Machine-learning estimates for possibly hypothetical materials

compound & method & remark & effective work function [eV] \\
\hline
a-HfO2–Mn3Os interface & ML-DFT (r2SCAN) & a learned potential made the glass; this method failed a lab check & 4.15 \\
a-Al2O3–Mo3Ti interface, interfacial oxygen 7 nm⁻² & ML-DFT (r2SCAN) & a learned potential made the glass; this method failed a lab check & 4.63 \\
a-HfO2–crystalline Ta3MoTl4 interface, interfacial oxygen 7 nm⁻² & ML-DFT (r2SCAN) & a learned potential made the glass; this method failed a lab check & 4.48 \\
Pb3Ba on amorphous SiO2 & ML-DFT (r2SCAN) & a learned potential made the glass; this method failed a lab check & 3.12 \\
crystalline MoZr on amorphous HfO2 & ML-DFT (r2SCAN) & a learned potential made the glass; this method failed a lab check & 3.64 \\
CrNi on amorphous ZrO2 with 4.5 O/nm² between them & ML-DFT (r2SCAN) & a learned potential made the glass; this method failed a lab check & 4.56 \\
Mo3Ru on amorphous HfSiO4 & ML-DFT (r2SCAN) & a learned potential made the glass; this method failed a lab check & 4.21 \\
a-SiO2–Mo3Ga interface & ML-DFT (r2SCAN) & a learned potential made the glass; this method failed a lab check & 4.19 \\
a-SiO2–Zr3Nb interface & ML-DFT (r2SCAN) & a learned potential made the glass; this method failed a lab check & 3.68 \\
a-HfSiO4–CaHf interface & ML-DFT (r2SCAN) & a learned potential made the glass; this method failed a lab check & 3.68 \\
a-HfSiO4–crystalline Ti3Nb interface, interfacial oxygen 7 nm⁻² & ML-DFT (r2SCAN) & a learned potential made the glass; this method failed a lab check & 4.13 \\
a-Al2O3–LaSi interface & ML-DFT (r2SCAN) & a learned potential made the glass; this method failed a lab check & 3.37 \\